Approximate values: calculated results with some random noise added.

For a system consisting of Si0.75Ge0.25 on (001) Si with In substitution for either Ge or Si at the interface (0.84×10¹⁴ cm⁻²) (remark: the alloy is an ordered stand-in), the approximate r2SCAN segregation energy (from the interior of Si0.75Ge0.25) is about 0.06 eV.
In the case of Sb substituting for Ge or Si at the Ge/Si(110) heterointerface (0.8×10¹⁴ cm⁻²), the segregation energy (from the interior of Ge) from approximate r2SCAN is 0.02 eV.
Question: For Si0.75Ge0.25 on (110) Si with Pb substitution for either Ge or Si at the interface (1.19×10¹⁴ cm⁻²) (remark: the alloy is an ordered stand-in), what is the segregation energy (from the interior of Si) in approximate HSE06? Answer: about 0.04 eV.
Entry for Si0.5Ge0.5 on (111) Si with Pb substitution for either Ge or Si at the interface (1.95×10¹⁴ cm⁻²) (remark: the alloy is an ordered stand-in): approximate r2SCAN segregation energy (from the interior of Si) = -0.10 eV.
The approximate r2SCAN functional places the segregation energy (from the interior of In0.5Al0.5As) for Zn in place of Al or In at the interface of In0.5Al0.5As on InP(001) (1.43×10¹⁴ per cm²) at about 0.01 eV.
For a system consisting of substitutional Mg on the Ge site at the GaAs/Ge(110) interface (1.46×10¹⁴ cm⁻²), the approximate r2SCAN segregation energy (from the interior of Ge) is -0.4 eV.
This section concerns Sb in place of As at the interface of In0.25Ga0.75As on GaAs(001) (1.56×10¹⁴ per cm²), whose segregation energy (from the interior of In0.25Ga0.75As) in approximate r2SCAN is 0.03 eV.
If you need the segregation energy (from the interior of Si0.75Ge0.25) for the Si0.75Ge0.25/Si(001) heterojunction with Cl incorporated interstitially at the interface (1.69×10¹⁴ cm⁻²) (remark: the alloy is an ordered stand-in), approximate r2SCAN gives 0.04 eV.
Q: What is the approximate r2SCAN segregation energy (from the interior of Si) for Si0.5Ge0.5 on (110) Si with Se substitution for either Ge or Si at the interface (0.6×10¹⁴ cm⁻²) (remark: the alloy is an ordered stand-in)? A: about 0.01 eV.
Applied to Sn replacing Al or Ga at the interface of AlN grown on GaN(0001) (2.85×10¹⁴ cm⁻²), approximate r2SCAN gives the segregation energy (from the interior of AlN) as about -0.29 eV.
When Sn replacing Ga or In at the interface of In0.25Ga0.75N grown on GaN(0001) (0.95×10¹⁴ cm⁻²) is treated with approximate r2SCAN, the segregation energy (from the interior of GaN) is about -0.4 eV.
Entry for the Si0.5Ge0.5/Si(001) heterojunction with Cu incorporated interstitially at the interface (1.69×10¹⁴ cm⁻²) (remark: another sort of site lies lower; the alloy is an ordered stand-in): approximate HSE06 segregation energy (from the interior of Si) = 0.0 eV.
